As for Ca2Mg3Cu9As7, its ML-estimated electrical resistivity is 103 μΩ cm.